This document contains no calculations or measurements, only machine-learned estimates of what each named method would give. Some random noise has been added.

If you need the binding energy Eb for neutral pair from neutral constituents (positive if bound) for a complex of the chromium interstitial and the iron interstitial (Cr(i)–Fe(i)) in hexagonal BN, ML-HSE06 gives 1.62 eV.
The table lists the ML-HSE06 pairing energy (positive if bound) for neutral defects for the Si–Si complex (Si_O–Si_O) in rutile SnO₂ as -1.39 eV.
For Pt on Zr's site next to interstitial S in ZrSiO4 (I41/amd), the complex binding energy (neutral defects, energy released on pairing) at the ML-HSE06 level of theory is about 3.2 eV.
We consider the W_Zn–Mn_Zn complex in zinc blende ZnS (F-43m), for which the ML-HSE06 E_bind (isolated defects minus complex) for neutral defects is 1.4 eV.
The ML-HSE06 association energy for neutral pair from neutral constituents (> 0 is attractive) for the complex formed by a cobalt-for-silicon substitution and a gold-for-silicon substitution (CoSi–AuSi) in sinoite (disilicon dinitride oxide) is 2.3 eV.
In the case of Hf_C–Ag_i in diamond (C), the binding energy E_b (energy cost of separating the pair) for neutral defects from ML-HSE06 is 1.93 eV.
Next is F_O–In_Sc in C-type scandium(III) oxide, where ML-HSE06 puts the binding energy (positive if they attract) (between neutral defects) at 1.0 eV.
What does ML-HSE06 give for the association energy for neutral defects (isolated defects minus complex) of a Ca–Cl defect pair (Ca(C)–Cl(C)) in diamond (carbon)? 6.7 eV.
For the Cl_i–S_i complex in tetragonal tin monoxide, the pairing energy for neutral defects (> 0 is attractive) at the ML-HSE06 level of theory is about 0.1 eV.
For Ba on W's site next to interstitial Li in 2H-WSe2 (P63/mmc), the pair binding energy for neutral pair from neutral constituents (isolated defects minus complex) at the ML-HSE06 level of theory is 1.1 eV.
In the ML-HSE06 description of Bi substituting for Ge complexed with Bi substituting for O (Bi_{Ge}–Bi_{O}) in rutile germania, the binding energy Eb (energy released on pairing) for neutral defects is about 3.3 eV.
The pairing energy (isolated defects minus complex) for neutral defects that ML-HSE06 assigns to a defect pair of a P-for-Al substitution and a Hf-for-Al substitution in corundum (alumina) is 2.21 eV.
The predicted association energy for neutral defects (isolated defects minus complex) for the vacancy-Re pair (Vac_O–Re_Zr) in monoclinic zirconium(IV) oxide, using ML-HSE06, is 2.3 eV.
